Estimated by a model fitted to DFT

ML-predicted r2SCAN gives Sn_Si + V_Si complex in C54 TiSi2 a migration energy of 1.1 eV.
ML-HSE06 gives the Si-on-As substitution and the Ta-on-B substitution side by side in zinc-blende BAs a stabilization energy of the pair in Si_As(-1) + Ta_B(+2) → Si_As–Ta_B(+1) of 1.21 eV.